Machine-learning estimates, not calculations

Calculations on the Fe(110) [Im3̄m]/Ba₃In₂O₆(001) [I4/mmm] interface with ML-estimated r²SCAN+rVV10 (remark: this method failed a lab check: work of separation) yield a work of separation of 1.06 J m-2.